Estimated by a model fitted to DFT

Compound  Theory  Remark  Work per unit area to separate the interface into two free surfaces [J m-2]
Cmcm CsCuO(110) with a Fm3̄m HoS(100) overlayer  ML-predicted r2SCAN+rVV10  this method failed a lab check: work of separation  0.56
P2₁/c MoO₂(101̄) with a Pm3̄m ScPt₃(110) overlayer  ML-predicted r2SCAN+rVV10  -  1.97
I4/mmm SrGa4(112) on Pm-3m NiAl(110)  ML-predicted r2SCAN+rVV10  -  1.84
Fm3̄m LaN(100) with a Pm3̄m VTc(111) overlayer  ML-predicted r2SCAN+rVV10  this method failed a lab check: work of separation  2.77